Machine-learning estimates for real and hypothetical materials.

crystal & space group & case & theory & remark & result \\
\hline
Ta₅Si₃/SiGe (110) & - & - & ML-DFT (r2SCAN) & - & interface energy 1.48 J/m² \\
Y6Au2O & P21/c & - & ML-DFT (r2SCAN) & - & bulk modulus 70 GPa \\
orthorhombic Co₃Sb₂Pt & Cmmm & - & ML-DFT (r2SCAN) & - & formation energy 0.03 eV/atom \\
C2HfTaOs4 & R-3m & (01-15) surface & ML-DFT (r2SCAN) & - & work function 4.46 eV \\
orthorhombic Ba₇Mg₂₁Si₆Ge₂Sb₆As₂ & Cmm2 & Zr incorporated on the Sb sublattice & ML-r2SCAN+rVV10 with HSE06 band edges & further charges may be stable & transition level above valence band (+1/0) 0.18 eV \\
cubic Ti₈C₇N & P4₃32 & - & ML-DFT (r2SCAN) & - & shear modulus 204 GPa \\
ScPO₄ (110) [I4₁/amd] on a ScTaO₄ (010) [P2/c] substrate & - & - & ML-r2SCAN+rVV10 with HSE06 band edges & - & valence offset (film less substrate) -0.57 eV \\
cubic Ca₃AsS & Pm3̄m & (110) facet & ML-DFT (r2SCAN) & - & work function 2.59 eV \\
Zn2Ga2O5 & P21 & - & ML-DFT (r2SCAN) & - & static dielectric constant 8.6 \\
La2BaS4 & Fd-3m & - & ML-hybrid DFT (HSE06) & - & predicted band gap 3.56 eV \\
orthorhombic C₁₆H₁₄N₄O₂ & Cmcm & - & ML-r2SCAN, quasi-harmonic to first order & - & mean linear thermal expansion at 300 K by r2SCAN 20.6 10⁻⁶/K \\
ZrGeSi & Cmcm & (010) surface & ML-DFT (r2SCAN) & - & work function 4.17 eV \\
orthorhombic Sr₂ScAlO₅ & Cmc2₁ & - & ML-DFT (r2SCAN) & - & electron effective mass 0.79 m_e \\
β-Ga₁.₇₅In₀.₂₅O₃/β-AlGa₀.₇₅In₀.₂₅O₃ heterojunction (substrate: β-Ga₂O₃(010)) & - & - & an ML model of a dielectric-dependent hybrid+SOC & this method failed a lab check & hole barrier from the first layer into the second 0.04 eV \\
cubic ScMg₃ & Fm3̄m & - & ML-DFT (r2SCAN) & without LO-TO splitting & highest zone-center phonon 270 cm-1 \\
Ta4Nb10Ge4Mo3 & Pmmm & (001) surface & ML-DFT-PBEsol & - & work function 4.10 eV \\
Fe3Co4P & R-3m & - & ML-DFT (r2SCAN) & - & formation energy -0.25 eV/atom \\
HfH₂/diamond (111) & - & - & ML-r2SCAN with HSE06 band edges & this method failed a lab check & electron barrier 4.37 eV \\
hexagonal V₂GaB & P6₃/mmc & - & ML-DFT (r2SCAN) & - & predicted band gap 0.00 eV \\
amorphous Ge₃₀S₄Se₃₁Te₃₅ & - & - & ML-r2SCAN with HSE06's shift & a learned potential made the glass; this method failed a lab check & predicted Tauc gap 0.90 eV \\
tetragonal PbHf₇Zr₈O₃₂ & I4̄2m & - & ML-hybrid DFT (HSE06) & - & predicted band gap 4.40 eV \\
film of Ni (001) on CdF₂ (111) (fluorite structure) & - & - & ML-r2SCAN+rVV10 with HSE06 band edges & - & electron barrier 0.48 eV \\
Pd3AlB & Pm-3m & - & ML-DFT (r2SCAN) & - & shear modulus 38.4 GPa \\
tetragonal BaPo₃O₈ & P4₂/m & (210) facet & ML-DFT (r2SCAN) & - & ionization potential 5.80 eV \\
rhombohedral Mg₂CdWO₆ & R3 & F incorporated on the O sublattice, at the defect's most favorable μ limit & ML-r2SCAN with HSE06 band edges & further charges may be stable & formation energy with Fermi level in mid gap -0.42 eV \\
β-Al1.5In0.5O3/β-Al1.25In0.25Ga0.5O3 on β-Al0.25Ga1.75O3(−201) & - & - & an ML model of a dielectric-dependent hybrid+SOC & this method failed a lab check & electron barrier from the first layer into the second -0.22 eV \\
rhombohedral Ta₃C & R3̄c & - & ML-revTPSS & - & predicted band gap 0.00 eV \\
cubic Li₂Ag₃B & P4₃32 & (210) facet & ML-DFT (r2SCAN) & - & work function 3.55 eV \\
Pd₂Ga/AlN (101̄0) & - & - & ML-r2SCAN with HSE06 band edges & this method failed a lab check & electron barrier 3.08 eV \\
hexagonal Na₃Ca₃AlSb₄ & P6₃mc & (101̄0) facet & ML-DFT (r2SCAN) & - & surface energy 0.49 J/m2 \\
tetragonal MgSnAs₂ & I4̄2d & (112) facet & ML-r2SCAN+rVV10 & - & surface energy 0.84 J/m2 \\
Cr₂AlC (0001) [P6₃/mmc]/Na₂S (110) [Fm3̄m] interface & - & - & ML-r2SCAN+rVV10 & this method failed a lab check & work of separation 1.38 J/m² \\